At the ML-r2SCAN+D3 level, amorphous Ge15Ga23Te62 (remark: a learned potential made the glass) shows a formation energy per atom of -0.12 eV atom⁻¹.
At the ML-r2SCAN+rVV10 level, Ag(111) on TaSi2(10−11) (C40 structure) (remark: this method failed a lab check) shows a work of separation of 2.25 J/m^2.
At the ML-r²SCAN level, Cu1 Nb1 O4 (space group P2₁/c, No. 14) (at 300 kelvin) shows a κ_lat without phonon-isotope scattering of 7.0 W m-1 K-1.
At the ML-r²SCAN level, the (112) Fe1 Mg1 Mn1 P4 Sc1 surface (space group P4̄2₁m, No. 113) shows a surface formation energy of 0.93 J/m^2.